The following values are all machine-learning estimates of the named functional's results, rather than calculations or measurements. Some random noise has been added.

For the Ag(111)/rock salt-type VN(001) stack with P at a coverage of 1/3 ML between the layers (remark: not checked against measurements), ML-estimated r2SCAN gives the relaxed work of separation as about 0.74 J/m2.
If you need the relaxed adhesion energy (work per area to split the interface, minimized over which surface keeps the impurity) for La(001) on anti-CdI2-type Nb2C(01-11) with F impurities at 3.8e14 cm⁻² between them (remark: this method has passed no lab check, and failed one on pairs that react), ML-estimated r2SCAN+rVV10 gives 2.4 J/m2.
The ML-estimated r2SCAN number for the relaxed work of separation (impurity left on the energetically preferred surface) of a layer of In(101) on a substrate of TaN-ended Ta2N(11-21) (ε-Fe2N structure) with 10.8 atoms of Zr per square nanometre sandwiched between them (remark: not checked against measurements) is about 2.6 J/m2.
The ML-estimated r2SCAN+rVV10 work of separation for the Cr(110)/C-ended tungsten carbide-type WC(0001) interface after the addition of N at a dose of 7.5e14 cm^-2 (remark: this method has passed no lab check, and failed one on pairs that react) is 4.5 J/m2.
If you need the work of separation after relaxation for the Ca(111)/N-ended ε-Fe2N-type Ta2N(11-21) interface after the addition of 3.9e14 atoms/cm² of Cl (remark: not checked against measurements), ML-estimated r2SCAN gives 1.3 J/m².
Within the ML-estimated r2SCAN approximation, the impurity-modified work of separation for a layer of Ta(110) on a substrate of wurtzite-type AlN(11-20) with Al impurities at 3.1e14 cm⁻² sandwiched between them (remark: not checked against measurements) takes the value 2.2 J/m².
For Cr(110) deposited over a sheet density of 5.7e14 S atoms per cm² on HfO2(-111) (baddeleyite structure) (remark: this method failed a lab check: a work of adhesion's change between two substrates), the separation energy per unit area (after relaxation, impurity kept on the side that minimizes the energy) expected from ML-estimated r2SCAN+rVV10 is 0.8 J/m2.
For baddeleyite-type ZrO2(-111) coated with Ag(111), with an amount of Cl equivalent to 0.56 ML at the boundary (remark: this method failed a lab check: a work of adhesion's change between two substrates), the ML-estimated r2SCAN+rVV10 film-substrate work of separation (including relaxation, with the impurity remaining on the surface where it is more stable) is 0.56 J/m2.
For Cr(110)/Y2SiO5(001) (X2 oxyorthosilicate structure) with Zr at 3.5 atoms per nm² between film and substrate (remark: not checked against measurements), ML-estimated r2SCAN gives the relaxed separation work (lower of the values for leaving the impurity on the film or on the substrate) as 1.9 J/m2.
Property: impurity-modified work of separation; system: BaO-ended cubic perovskite-type BaSnO3(001) covered first with an amount of N equivalent to 1/3 ML and then with Ru(0001) (remark: this method failed a lab check: a work of adhesion's change between two substrates); ML-estimated r2SCAN+rVV10 value: 0.8 J/m2.
The value we adopt for the ML-estimated r2SCAN+rVV10 interfacial work of separation (both surfaces relaxed, impurity retained by the one that binds it more strongly) of a layer of Bi(0001) on a substrate of CuAl2-type Ta2Si(101) with B impurities at 1.1e15 cm⁻² sandwiched between them (remark: this method has passed no lab check, and failed one on pairs that react) is 0.6 J/m2.
In the ML-estimated r2SCAN description of the Rh(001)/spinel-type MgGa2O4(001) interface with Zr at 5.8 atoms per nm² (remark: not checked against measurements), the relaxed interfacial work of separation is 1.76 J/m².
As for Ti-ended Ti5Si3(0001) (Mn5Si3 structure) coated with Sn(100), with 5.6 atoms/nm² of H at the boundary (remark: this method has passed no lab check, and failed one on pairs that react), the relaxed interfacial work of separation with ML-estimated r2SCAN+rVV10 comes out at about 1.8 J/m².
This section concerns NiAl(110) on Ni2B(112) (CuAl2 structure) with S at 0.40 monolayer coverage trapped beneath the film (remark: not checked against measurements), whose relaxed separation work (lower of the values for leaving the impurity on the film or on the substrate) in ML-estimated r2SCAN is about 1.0 J/m2.
The ML-estimated r2SCAN+rVV10 number for the relaxed separation work (lower of the values for leaving the impurity on the film or on the substrate) of TiAl(101) on HfO2(101) (tetragonal zirconia structure) with 3.3 Cl atoms per square nanometre trapped beneath the film (remark: this method failed a lab check: a work of adhesion's change between two substrates) is about 0.7 J/m².
